- Ba4Y3HfHg2Ru4 (Imm2): ML-DFT (r2SCAN) energy of the lowest plasmon mode 9.7 eV
- HfPaNb4 (F-43m): ML-DFT (r2SCAN) energy of the lowest plasmon mode 13.0 eV
- monoclinic In2Ca3Si4 (C2/m, monoclinic): ML-DFT (r2SCAN) energy of the lowest plasmon mode 13.3 eV
- SbAs2O6 (Cmcm): ML-DFT (r2SCAN) energy of the lowest plasmon mode 1.9 eV
- monoclinic Ga2In13MgK3 (C2/m, monoclinic): ML-DFT (r2SCAN) energy of the lowest plasmon mode 10.4 eV
- BaPd2Si (P63/mmc): ML-DFT (r2SCAN) energy of the lowest plasmon mode 9.9 eV
- tetragonal Ru5Y2GeB2 (P4/mbm, tetragonal): ML-DFT (r2SCAN) energy of the lowest plasmon mode 17.3 eV
- Ca3Ag2Zn2 (Immm): ML-DFT (r2SCAN) energy of the lowest plasmon mode 8.6 eV